These calculated values have been blurred a little, so none is exact

- Al2O3 (R-3c), Sc hopping via vacancies, corundum, on Al's site, paired with a vacancy of Al, charge -3: approximate r2SCAN kinetic barrier to long-range diffusion (in all three dimensions) 2.73 eV
- monoclinic HfO2 (P21/c), Sr on the Hf site paired with Ta substituting for Hf: approximate HSE06 (remark: the host may rearrange around Sr_Hf–Ta_Hf(+1); the host may rearrange around Sr_Hf(0)) binding energy (positive if they attract) (Sr_Hf(0) + Ta_Hf(+1) → Sr_Hf–Ta_Hf(+1)) -0.46 eV
- Si-I, gold at a silicon site beside aluminum substituting for silicon: approximate HSE06 transition level above valence band (0/-1) 0.97 eV
- wurtzite GaN, complex of C substituting for N and a Ga interstitial: approximate HSE06 binding energy (positive if they attract) (C_N(-1) + Ga_i(+1) → C_N–Ga_i(0)) 1.33 eV
- low quartz (SiO2), one Hf atom in place of a host Si atom in the first coordination shell of a single Mg atom replacing Si: approximate HSE06 charge transition level (-1/-2) below the conduction band minimum 4.24 eV
- Hf0.5Zr0.5O2 in hafnia's polar orthorhombic form, with Hf and Zr in alternate (001) planes, nearest-neighbor pair of a H atom at an interstitial site and a missing Zr atom: approximate HSE06 (remark: the host may rearrange around v_Zr–H_i(0); v_Zr(0) can rearrange into a lower defect; the host may rearrange around v_Zr(0); v_Zr can rearrange into a lower defect) binding energy (positive if they attract) (between neutral defects) 5.13 eV
- beta-Si3N4, substitutional Mg on the Si site as a nearest neighbour of a single C atom replacing Si: approximate HSE06 (remark: the host may rearrange around C_Si–Mg_Si(+1)) association energy for C_Si(+1) + Mg_Si(0) → C_Si–Mg_Si(+1) 3.41 eV
- zinc-blende GaAs, Zn in place of one Ga atom next to the Ga vacancy: approximate HSE06 (remark: Zn_Ga–v_Ga can rearrange into a lower defect; v_Ga can rearrange into a lower defect) binding energy (positive if they attract) (Fermi level at the conduction band's bottom) -0.53 eV
- β-Ga2O3, nearest-neighbour configuration of a single Ge atom replacing Ga and a single Hf atom replacing Ga: approximate HSE06 binding energy with the Fermi level at the conduction band's bottom -0.33 eV
- diamond-cubic Ge, As on Ge's site next to Sn on Ge's site: approximate HSE06 binding energy (positive if they attract) (As_Ge(+1) + Sn_Ge(0) → As_Ge–Sn_Ge(+1)) 0.09 eV
- wurtzite AlN, Li_Al-V_N pair: approximate HSE06 binding energy in the neutral charge state 5.11 eV
- 3C-SiC, C on the Si sublattice directly beside a single C atom replacing Si: approximate HSE06 binding energy (positive if they attract) (Fermi level at the conduction band's bottom) -0.02 eV
- BN, Fe in interstitial configuration carrying total charge +1, hexagonal, unpaired electrons: 3: approximate r2SCAN energy barrier for diffusion (excluding formation) (within the (0 0 1) plane) 0.22 eV
- hexagonal La2O3, Y atom occupying a La site paired with the O vacancy: approximate HSE06 energy lowering upon pairing, Y_La(0) + v_O(-2) → Y_La–v_O(-2) 0.09 eV
- InGaZnO4 (P2/m), Sn_In substitution paired with an O atom at an interstitial site, an ordered alloy: approximate HSE06 (remark: Sn_In–O_i(-1) is lower with its parts further apart) +1/-1 level, VBM-referenced 2.88 eV